Formula	Symmetry	Functional	Predicted energy band gap [eV]
La2BiS	#166	ML-hybrid DFT (HSE06)	0.00
MgIn2F4	I4/mmm	ML-hybrid DFT (HSE06)	2.98
CsNaSi6As6	#11	ML-hybrid DFT (HSE06)	1.72
Tl4I3F	#71	ML-hybrid DFT (HSE06)	2.41
C7H9BrN4O2	P-1	ML-hybrid DFT (HSE06)	3.91
C26H32Li4N4O2Ge	P-1	ML-hybrid DFT (HSE06)	3.83
BeSiHgGeAs4	#2	ML-DD-r2SCANH with spin-orbit coupling	0.95
Bi3SbS6	#146	ML-hybrid DFT (HSE06)	1.40
Sn3Rh2S3	R-3	ML-hybrid DFT (HSE06)	1.04
AlInS2	#160	ML-GW (G₀W₀@r2SCAN)	2.24
LiCaKF6	#163	ML-hybrid DFT (HSE06)	3.74
NpSc2Ag3Po2Se10	C2/m	ML-hybrid DFT (HSE06)	0.91